Estimated by a model fitted to DFT

hexagonal BaAg₅(0001) on top of rhombohedral Bi₂Te₃(0001) by ML-predicted r2SCAN+rVV10 (remark: this method failed a lab check: work of separation) => W_sep 0.81 J m-2
cubic ZrN(100) on top of PbFCl-type LaSF(001) by ML-predicted r2SCAN+rVV10 (remark: this method failed a lab check: work of separation) => W_sep 1.07 J m-2
rhombohedral Sb(0001) on top of orthorhombic YCuS₂(001) by ML-predicted r2SCAN+rVV10 (remark: this method failed a lab check: work of separation) => W_sep 0.36 J m-2
Pm-3m ErMg(111) on Pnma IrGe(101) by ML-predicted r2SCAN+rVV10 => W_sep 3.46 J m-2
tetragonal TaP(101) on top of hexagonal MoN(112̄0) by ML-predicted r2SCAN+rVV10 => W_sep 3.42 J m-2
P6/mmm TaB2(10-11) on P63/mmc Sr(0001) by ML-predicted r2SCAN+rVV10 => W_sep 1.9 J m-2
hexagonal TaB₂(0001) on top of scheelite CaWO₄(101) by ML-predicted r2SCAN+rVV10 (remark: this method failed a lab check: work of separation) => W_sep 0.95 J m-2
fergusonite GdNbO₄(010) on top of orthorhombic AgCuS(001) by ML-predicted r2SCAN+rVV10 => W_sep 0.59 J m-2